Predictions of a model fitted to DFT for known or invented materials:

Formula	Symmetry	Case	Method	Remark	Result
InGaAs₂(001) covered by MnSi	-	-	ML-r²SCAN	-	interfacial energy 2.12 J/m²
amorphous Ca0.8Nb0.2O1.11N0.12 on monolayer MoSe2	-	-	ML-r2SCAN with hybrid band edges	a learned potential made the glass; this method failed a lab check	conduction band lineup (insulator measured from the semiconductor) 2.67 eV
Zn₃P₂(001) [P4₂/nmc] covered by TaAs(001) [I4₁md]	-	-	ML-r2SCAN+rVV10	this method failed a lab check	W_sep 2.80 J/m²
MgAl₂SiAs₄	Pmc2₁	Mg-on-Al antisite defect, in the growth that favours it most	ML-r2SCAN with HSE06 band edges	further charges may be stable	formation energy ΔE_f with the Fermi level at the center of the bandgap 0.21 eV